ML-r2SCAN with HSE06's shift gives a-Al₂O₃-BaO-SiO₂-SrO (36 mol% BaO, 15.8 mol% SiO₂ and 4.3 mol% SrO, balance Al₂O₃) (remark: a learned potential made the glass; this method failed a lab check) an estimated E_Tauc of 5.6 eV.

ML-r2SCAN with HSE06's shift gives a-S₄₃Ga₂₃Te₂₁As₁₃ (remark: a learned potential made the glass; this method failed a lab check) an estimated E_Tauc of 1.1 eV.

ML-r2SCAN with HSE06's shift gives amorphous Si45Al42P13 oxynitride with 17% N (remark: a learned potential made the glass; this method failed a lab check) an estimated E_Tauc of 5.9 eV.

ML-r2SCAN with HSE06's shift predicts that a-Ta₂O₅-SiO₂-Al₂O₃ (39.7 mol% Ta₂O₅ and 7.4 mol% Al₂O₃, balance SiO₂) (remark: a learned potential made the glass; this method failed a lab check) has an estimated E_Tauc of 5.0 eV.